Estimates, from a fitted model

Columns: ML-estimated high-frequency relative permittivity; ML-estimated volume per atom [Å³]
KCu2O2 | 4.95 14.81
PbZr₀.₃₅Ti₀.₆₅O₃ (lead zirconium titanium oxide) | 5.8 13.36
MgV₂F₁₂ (magnesium vanadium fluoride) | 2.42 13.48
FeSi₂S₅ | 5.8 20.5
Mg₃Be₅Ge₈As₁₆ | 10.3 21.4
In₃MoO₆ (indium molybdenum oxide) | 4.40 12.53
Re₃P₇ (rhenium phosphide) | 18.0 14.59
CaLaFeO₄ (calcium lanthanum iron oxide) | 4.80 13.04
Gd₂VSbO₇ | 4.46 12.58
Cl₀.₄I₁.₆O₇ | 3.42 15.47
Ba₄As₁.₉₈P₀.₀₂O | 7.6 32.3
CdHIrO₃ | 5.5 10.71
B2Se3 | 5.7 22.0
I4/mmm Sr₂Zn(FSe)₂ | 4.24 20.7
CdFe₃Se₄ (cadmium iron selenide) | 8.2 22.7
AlRuO₃ (aluminum ruthenium oxide) | 7.0 9.44